Rough figures, taken from calculations and perturbed at random

[approximate HSE06] hafnon, HfSiO4, substitutional N on the O site next to the Si_Hf substitutional defect: ε(+3/+1) referenced to the valence band edge = 2.06 eV
[approximate HSE06] monoclinic ZrO2, Sc occupying one Zr site as a nearest neighbour of one Si atom in place of a host Zr atom: 0/-1 charge-state transition energy above the VBM = 0.65 eV
[approximate HSE06] monoclinic Ga2O3, Zn on Ga's site: transition level for +1/0 relative to the VBM = 1.17 eV
[approximate HSE06] 4H-SiC (space group P63mc), As_Si-Mg_Si pair: transition level for 0/-1 relative to the VBM = 1.56 eV
[approximate HSE06] alpha-quartz SiO2, single Mg atom replacing Si adjacent to interstitial F (remark: Mg_Si–F_i(-3) may not be converged; Mg_Si–F_i can rearrange into a lower defect): E(-2/-3) − E_VBM = 4.82 eV
[approximate HSE06] polar orthorhombic HfO2, nearest-neighbor pair of titanium substituting for hafnium and a nitrogen atom occupying an oxygen site (remark: some electrons of N_O–Ti_Hf(-6) may be the host's own; N_O–Ti_Hf(-6) may not be converged): -5/-6 thermodynamic level (from VBM) = 6.02 eV
[approximate HSE06] α-Al2O3 (space group R-3c), Fe on Al's site: transition level above valence band (+1/0) = 1.27 eV
[approximate HSE06] β-Si3N4, nearest-neighbor pair of an O_i interstitial and an O interstitial (remark: O_i–O_i can rearrange into a lower defect): -1/-2 level relative to the VBM = 2.71 eV
[approximate HSE06] diamond, C vacancy next to Sn occupying one C site: +1/0 level relative to the VBM = 0.88 eV
[approximate HSE06] wurtzite GaN, nearest-neighbour pair of the Cd_Ga substitutional defect and the Cd_Ga substitutional defect: transition level above valence band (+1/0) = 0.12 eV
[approximate HSE06] rhombohedral LaAlO3 (space group R-3c), extra H atom between lattice sites immediately neighbouring a single Al vacancy (remark: at or just beyond a band edge in HSE06): -2/-4 level relative to the VBM = 4.89 eV
[approximate HSE06] h-BN (space group P63/mmc), Mg on the B sublattice immediately neighbouring the C_N substitutional defect (remark: C_N–Mg_B(-1) has rearranged away from the named sites): transition level above valence band (0/-1) = 2.39 eV
[approximate HSE06] wurtzite AlN (space group P63mc), Ca occupying one Al site immediately neighbouring the Zn-on-Al substitution: location of ε(0/-1) above the valence band edge = 1.49 eV
[approximate HSE06] MgO (space group Fm-3m), N on O's site next to N on O's site (remark: N_O–N_O(+4) may not be converged): (+4/+3) level measured from the valence band maximum = 0.28 eV
[approximate HSE06] HfZrO4 (space group Pc), 1NN complex of a vacancy on the O sublattice with the Mg_Hf substitutional defect, an ordered alloy (remark: the host may rearrange around Mg_Hf–v_O(+2); a lower state of Mg_Hf–v_O(+2) may be missing): transition level above valence band (+2/0) = 1.11 eV